Machine-learning estimates, not calculations

film of hexagonal Ti (0001) on cubic NdSe (100)
functional: ML-r2SCAN+rVV10
work of separation (WoS): 2.11 J/m^2

Pb (001)/B-terminated Ta2B (001) interface
functional: ML-r2SCAN+rVV10
remark: this method has passed no lab check, and failed one on pairs that react
interfacial cleavage energy: 1.8 J/m^2

film of tetragonal Ti5Si4 (001) on orthorhombic Ag2SiO3 (001)
functional: ML-r2SCAN+rVV10
remark: this method failed a lab check: work of separation
work of separation (WoS): 2.96 J/m^2

P63/m Nb3S4(10-10) on P-3m1 TiTe2(0001)
functional: ML-r2SCAN+rVV10
work of separation (WoS): 1.11 J/m^2

film of cubic RuS2 (100) on cubic UO3 (100)
functional: ML-r2SCAN+rVV10
work of separation (WoS): 1.01 J/m^2

film of hexagonal NiAs (10-11) on monoclinic HfS3 (001)
functional: ML-r2SCAN+rVV10
remark: this method failed a lab check: work of separation
work of separation (WoS): 0.87 J/m^2

film of hexagonal Os (0001) on orthorhombic YScO3 (110)
functional: ML-r2SCAN+rVV10
remark: this method failed a lab check: work of separation
work of separation (WoS): 1.68 J/m^2

film of cubic V (100) on rhombohedral CrCl3 (0001)
functional: ML-r2SCAN+rVV10
remark: this method failed a lab check: work of separation
work of separation (WoS): 0.73 J/m^2